Estimates, from a fitted model

Table. ML-estimated point of fusion [K].
AgNa: 626
Ag2Se3: 730
Ge8Nb3Ta2: 1786
Te4H10C18O6ClF3: 534
AlIr2Sb: 1824
Ag2In2S6Sn: 1069
Y2Eu2O5: 2304
CsCa2Cl3: 1037